All values below are estimates from a machine-learned model of what the named method would give, not calculations or measurements. Some random noise has been added.

The ML-estimated hybrid DFT (HSE06) binding energy of the complex (positive = bound) for neutral pair from neutral constituents for Cr on Ge's site next to P on Si's site in zinc-blende SiGe (F-43m, an ordered alloy) is 1.70 eV.
The ML-estimated hybrid DFT (HSE06) data give the interstitial trapping energy for interstitial F added to a monovacancy with four P substituted in its first shell in Ge (germanium) (remark: all defects neutral) as about 1.09 eV.
For one Cu atom in an interstitial position trapped by a vacant site bordered by two S in substitutional positions in diamond-cubic Ge (Fd-3m), we find the ML-estimated hybrid DFT (HSE06) incremental binding energy (separate cluster and interstitial minus the combined complex, all neutral) to be 2.7 eV.
The ML-estimated hybrid DFT (HSE06) number for the incremental binding energy (separate cluster and interstitial minus the combined complex, all neutral) of a dopant-vacancy complex of composition Bi2V in α-germanium with the S interstitial attached is 2.5 eV.
Note that the ML-estimated hybrid DFT (HSE06) total binding energy (energy released on assembling the neutral cluster from isolated neutral defects) for a complex of one vacancy and two N and two Bi on adjoining lattice sites in diamond cubic Si (Fd-3m) is about 8.56 eV.
The ML-estimated hybrid DFT (HSE06) result for the binding energy (positive if bound) for neutral pair from neutral constituents of cobalt at an interstitial site complexed with molybdenum at a substitutional site (Co$_{\mathrm{i}}$–Mo$_{\mathrm{Ge}}$) in diamond-cubic germanium (Fd-3m) is 1.84 eV.
We report the ML-estimated hybrid DFT (HSE06) total binding energy (neutral cluster relative to all its separate neutral parts, positive if bound) for the vacancy-centred InP2V cluster in silicon as about 5.45 eV.
Within the ML-estimated hybrid DFT (HSE06) approximation, the pairing energy for neutral defects (> 0 is attractive) for Sr at the Ge position neighboring Ru at the Ge position in zinc-blende SiGe (compositionally ordered alloy) takes the value about 1.17 eV.
Property: complex binding energy for neutral pair from neutral constituents (energy released on pairing); system: As on Si's site next to Pt on Si's site in diamond cubic Si (Fd-3m); ML-estimated hybrid DFT (HSE06) value: 1.07 eV.
We consider Ge containing an interstitial Ag atom attached to a vacancy whose nearest neighbours include two Sb (remark: all defects neutral), for which the ML-estimated hybrid DFT (HSE06) incremental interstitial binding energy is about 2.72 eV.
